About these data: all values are estimated by a machine-learned model of the named method and are neither calculated nor measured. Some random noise has been added.

For W2C(101) (ζ-Fe2N structure) coated with Au(001), with 5.9e14 C atoms per square centimetre at the boundary (remark: not checked against measurements), we find the estimated r2SCAN interfacial work of separation to be 1.3 J/m2.
For the work of separation after relaxation for an overlayer of Na(110) on BaO(001) (rock salt structure) with 5.7 S atoms per square nanometre at the buried interface (remark: not checked against measurements), the estimated r2SCAN value is 0.0 J/m².
Estimated r2SCAN puts the relaxed work of separation (impurity left on the energetically preferred surface) for Mo5Si3(101) (W5Si3 structure) coated with TiN(001), with 6.7 S atoms per square nanometre at the boundary (remark: not checked against measurements) at about 0.6 J/m2.
The table lists the estimated r2SCAN+rVV10 impurity-modified work of separation for a film of Ir(111) on RuO2(110) (rutile structure) with 8.9 atoms/nm² of B at the interface (remark: this method has passed no lab check, and failed one on pairs that react) as about 3.6 J/m2.
With exchange and correlation described by estimated r2SCAN, the relaxed interfacial work of separation for the Pt(001)/C54-type TiSi2(001) stack with 7.7e14 P atoms per square centimetre between the layers (remark: not checked against measurements) is 2.1 J/m2.
In the case of NiAl(110) in contact with B-ended YB2(0001) (aluminium diboride structure) across an interface containing a sheet density of 1.2e15 N atoms per cm² (remark: not checked against measurements), the relaxed interfacial work of separation from estimated r2SCAN is 1.3 J/m2.
Checked the estimated r2SCAN+rVV10 relaxed interfacial work of separation for the RuAl(110)/W-ended tungsten carbide-type WC(0001) junction incorporating 3.4e14 Cl atoms per square centimetre (remark: this method has passed no lab check, and failed one on pairs that react) and got about 1.4 J/m2.
Estimated relaxed separation work (lower of the values for leaving the impurity on the film or on the substrate) for Sn(100) on Ga-ended 211 MAX-type Ti2GaC(0001) with O at 8.2 atoms per nm² between them (remark: this method has passed no lab check, and failed one on pairs that react) (estimated r2SCAN+rVV10): 0.4 J/m2.
In the case of CuAu(101) deposited over S at 10.5 atoms per nm² on Ti-ended aluminium diboride-type TiB2(0001) (remark: not checked against measurements), the work of separation (relaxed, with the impurity staying on whichever surface gives the lower energy) from estimated r2SCAN is about 0.3 J/m2.
If estimated r2SCAN is used for the Ga(010)/MgF2(100) (rutile structure) boundary decorated with 10.7 atoms of C per square nanometre (remark: not checked against measurements), the resulting film-substrate work of separation (including relaxation, with the impurity remaining on the surface where it is more stable) is about 0.0 J/m2.
Within the estimated r2SCAN+rVV10 approximation, the relaxed work of separation for rock salt-type VC(001) coated with Sn(100), with F at a dose of 1.0e15 cm^-2 at the boundary (remark: this method has passed no lab check, and failed one on pairs that react) takes the value 1.0 J/m2.
Checked the estimated r2SCAN+rVV10 relaxed separation work (lower of the values for leaving the impurity on the film or on the substrate) for a layer of Ta(110) on a substrate of YTaO4(010) (M′-fergusonite structure) with 5.6e14 atoms/cm² of S sandwiched between them (remark: this method failed a lab check: a work of adhesion's change between two substrates) and got 0.52 J/m2.
Question: For an overlayer of Mg(0001) on rock salt-type TiN(001) with 4.1 F atoms per square nanometre at the buried interface (remark: this method has passed no lab check, and failed one on pairs that react), what is the relaxed work of separation in estimated r2SCAN+rVV10? Answer: 1.02 J/m2.
With exchange and correlation described by estimated r2SCAN+rVV10, the relaxed adhesion energy (work per area to split the interface, minimized over which surface keeps the impurity) for Rh(001) deposited over O at 3.9 atoms per nm² on polar orthorhombic hafnia-type ZrO2(100) (remark: this method failed a lab check: a work of adhesion's change between two substrates) is 2.20 J/m².
Density functional theory with estimated r2SCAN+rVV10 puts the work of adhesion (energy per area to part the interface into relaxed surfaces, leaving the impurity where the energy is lower) for Co(0001) deposited over F at a dose of 1.4e15 cm^-2 on HfO2(111) (baddeleyite structure) (remark: this method failed a lab check: a work of adhesion's change between two substrates) at 0.76 J/m².
